Estimated by a model fitted to DFT

surrogate r²SCAN+rVV10 run on B20 PdGa(111)/cubic Fe(111) junction finished: work of separation = 3.97 J/m²
surrogate r²SCAN+rVV10 run on γ′-Cu₃Al(100)/antifluorite Be₂C(111) junction (remark: this method failed a lab check: work of separation) finished: work of separation = 1.33 J/m²
surrogate r²SCAN+rVV10 run on Pnma ThS2(001) on P21/c ZrO2(110) finished: work of separation = 1.25 J/m²
surrogate r²SCAN+rVV10 run on cubic TiNiSn(110)/cubic GeTe(110) junction finished: work of separation = 2.2 J/m²
surrogate r²SCAN+rVV10 run on I4/mcm TiSb2(110) on Pm-3m FeCo(110) finished: work of separation = 3.07 J/m²
surrogate r²SCAN+rVV10 run on cubic Laves phase YNi₂(110)/MAX-phase Ti₂GaN(0001) junction finished: work of separation = 4.35 J/m²
surrogate r²SCAN+rVV10 run on α-Pt₂Si(101)/orthorhombic Zr₃AlN(021) junction finished: work of separation = 4.01 J/m²
surrogate r²SCAN+rVV10 run on AlF₃(112̄0) covered by CuAu(101) (remark: this method failed a lab check: a work of adhesion's change between two substrates) finished: work of separation = 0.31 J/m²
surrogate r²SCAN+rVV10 run on tetragonal ZrS(001)/HfO₂(001) (Pbca) junction (remark: this method failed a lab check: work of separation) finished: work of separation = 1.26 J/m²
surrogate r²SCAN+rVV10 run on Fd-3m ScNi2(111) on F-43m TaRuSb(110) (remark: this method failed a lab check: work of separation) finished: work of separation = 3.59 J/m²
surrogate r²SCAN+rVV10 run on orthorhombic Ni₃B(010)/α-B₆O(101̄1) junction (remark: this method failed a lab check: work of separation) finished: work of separation = 4.1 J/m²
surrogate r²SCAN+rVV10 run on cubic PbSe(110)/orthorhombic MgB₄(101) junction finished: work of separation = 1.39 J/m²
surrogate r²SCAN+rVV10 run on hexagonal Zn(101̄0)/rosiaite-type PbSb₂O₆(112̄0) junction (remark: this method failed a lab check: work of separation) finished: work of separation = 1.42 J/m²
surrogate r²SCAN+rVV10 run on cubic YMg(100)/fcc Cu(111) junction finished: work of separation = 2.74 J/m²
surrogate r²SCAN+rVV10 run on B2 ErMg(111)/trigonal Ti₆O(101̄0) junction finished: work of separation = 3.17 J/m²
surrogate r²SCAN+rVV10 run on Ni₂Si(100) covered by Ir(111) (remark: this method has passed no lab check, and failed one on pairs that react) finished: work of separation = 4.24 J/m²
surrogate r²SCAN+rVV10 run on MoO₂(100) covered by Pt(111) (remark: this method has passed no lab check, and failed one on pairs that react) finished: work of separation = 1.63 J/m²
surrogate r²SCAN+rVV10 run on antifluorite Ir₂P(111)/NaCl-type HoAs(100) junction finished: work of separation = 2.4 J/m²
surrogate r²SCAN+rVV10 run on Ta₃N₅(110) covered by Pb(001) (remark: this method failed its lab check) finished: work of separation = 0.65 J/m²
surrogate r²SCAN+rVV10 run on tetragonal Zr₉S₂(001)/hexagonal Pd₂Ge(101̄0) junction finished: work of separation = 4.04 J/m²
surrogate r²SCAN+rVV10 run on CaCu5-type YCo₅(0001)/tetragonal CuAl₂(110) junction finished: work of separation = 4.76 J/m²
surrogate r²SCAN+rVV10 run on P63/mmc V2GaC(10-10) on Fm-3m Au(110) finished: work of separation = 2.43 J/m²
surrogate r²SCAN+rVV10 run on cubic TmAu(111)/α-W(110) junction finished: work of separation = 3.19 J/m²
surrogate r²SCAN+rVV10 run on face-centered cubic Ni(111)/thortveitite-type Lu₂Si₂O₇(110) junction (remark: this method failed a lab check: work of separation) finished: work of separation = 1.11 J/m²
surrogate r²SCAN+rVV10 run on hexagonal TaB₂(101̄2)/trigonal IrGe₄(101̄1) junction finished: work of separation = 2.65 J/m²
surrogate r²SCAN+rVV10 run on orthorhombic SrSn(001)/tetragonal Cr₅B₃(112) junction finished: work of separation = 2.21 J/m²
surrogate r²SCAN+rVV10 run on orthorhombic V₆Si₅(011)/orthorhombic Ta₃S₂(010) junction finished: work of separation = 1.35 J/m²
surrogate r²SCAN+rVV10 run on Fm-3m Co2FeSi(111) on Fm-3m Co2FeAl(110) finished: work of separation = 4.52 J/m²
surrogate r²SCAN+rVV10 run on α-Ga(111)/orthorhombic NiSi(111) junction finished: work of separation = 2.77 J/m²
surrogate r²SCAN+rVV10 run on tetragonal PdHg(101)/tetragonal TiAl₃(001) junction finished: work of separation = 2.85 J/m²
surrogate r²SCAN+rVV10 run on F-43m ZnTe(110) on P-4m2 InGaSb2(100) [zincblende (110)] finished: work of separation = 0.97 J/m²
surrogate r²SCAN+rVV10 run on I4/mmm K2MgH4(001) on Pnma Sb2S3(101) finished: work of separation = 0.26 J/m²